Surrogate-model predictions

the ditungsten boride (101)/magnesium diboride (10-11) interface was studied in ML-estimated r2SCAN+rVV10, where its work of separation equals 4 J/m2.
Within ML-estimated r2SCAN+rVV10, the Ag<sub>3</sub>Sn(001)/hexagonal molybdenum ditelluride (0001) interface (remark: this method failed a lab check: work of separation) is found to have a work of separation of 0.6 J/m2.
Within ML-estimated r2SCAN+rVV10, the platinum(100)/silver sulfate (011) interface (remark: this method failed a lab check: work of separation) is found to have a work of separation of 1.3 J/m2.
Within ML-estimated r2SCAN+rVV10, Au(111) on Mo-ended SrMoO3(001) (cubic perovskite structure) (remark: this method has passed no lab check, and failed one on pairs that react) is found to have a work of separation of 1.6 J/m2.
the copper(111)/Zr<sub>5</sub>Te<sub>4</sub>(110) interface was studied in ML-estimated r2SCAN+rVV10, where its work of separation equals 1.6 J/m2.
the potassium azide (112)/silicon diselenide (010) interface was studied in ML-estimated r2SCAN+rVV10, where its work of separation equals 0.2 J/m2.
Within ML-estimated r2SCAN+rVV10, the interface between iridium(001) and magnesium titanate (10−14) (remark: this method failed a lab check: a work of adhesion's change between two substrates) is found to have a work of separation of 1.3 J/m2.
the PtSn<sub>2</sub>(110)/BiAlO<sub>3</sub>(11-20) interface was studied in ML-estimated r2SCAN+rVV10 (remark: this method failed a lab check: work of separation), where its work of separation equals 0.9 J/m2.
Within ML-estimated r2SCAN+rVV10, the zirconium monogermanide (110)/calcium sulfide (100) interface (remark: this method failed a lab check: work of separation) is found to have a work of separation of 0.7 J/m2.
the ScPt(111)/zirconium ditelluride (0001) interface was studied in ML-estimated r2SCAN+rVV10, where its work of separation equals 1.3 J/m2.
the Ti<sub>5</sub>Te<sub>4</sub>(100)/magnesium diboride (0001) interface was studied in ML-estimated r2SCAN+rVV10, where its work of separation equals 2 J/m2.
Within ML-estimated r2SCAN+rVV10, the indium(001)/palladium diantimonide (100) interface is found to have a work of separation of 1.2 J/m2.
the TaMoN(001)/titanium monoboride (001) interface was studied in ML-estimated r2SCAN+rVV10, where its work of separation equals 3.7 J/m2.
Within ML-estimated r2SCAN+rVV10, the Pd<sub>3</sub>B(110)/magnesium dititanate (001) interface (remark: this method failed a lab check: work of separation) is found to have a work of separation of 1.5 J/m2.
the silver(100)/lithium orthoniobate (100) interface was studied in ML-estimated r2SCAN+rVV10 (remark: this method failed a lab check: work of separation), where its work of separation equals 0.8 J/m2.
Within ML-estimated r2SCAN+rVV10, the Ti<sub>2</sub>GaN(0001)/Co<sub>2</sub>MnSi(111) interface is found to have a work of separation of 4.9 J/m2.
Within ML-estimated r2SCAN+rVV10, the barium fluoride (110)/copper(I) chloride (110) interface is found to have a work of separation of 0.2 J/m2.
the tantalum trisulfide (10-2)/nickel monosilicide (001) interface was studied in ML-estimated r2SCAN+rVV10, where its work of separation equals 1.3 J/m2.
Within ML-estimated r2SCAN+rVV10, R-3m PtCoO2(11-20) on P6/mmm TaB2(0001) is found to have a work of separation of 4.2 J/m2.
the niobium diboride (10-11)/RbSmSe<sub>2</sub>(10-14) interface was studied in ML-estimated r2SCAN+rVV10 (remark: this method failed a lab check: work of separation), where its work of separation equals 0.9 J/m2.
Fm-3m PtSn2(110) on P213 CoSi(100) was studied in ML-estimated r2SCAN+rVV10, where its work of separation equals 1.9 J/m2.
the scandium digermanide (021)/HoHg(100) interface was studied in ML-estimated r2SCAN+rVV10, where its work of separation equals 2.8 J/m2.
the nickel monosilicide (001)/RbSmSe<sub>2</sub>(10-11) interface was studied in ML-estimated r2SCAN+rVV10 (remark: this method failed a lab check: work of separation), where its work of separation equals 0.8 J/m2.
the silver indium sulfide (101)/TlErS<sub>2</sub>(0001) interface was studied in ML-estimated r2SCAN+rVV10, where its work of separation equals 0.3 J/m2.